formula & functional & specific interfacial energy [J m-2] \\
\hline
H-terminated diamond(001) contacted by ScRe$_2$ & ML-DFT-r2SCAN & 2.5 \\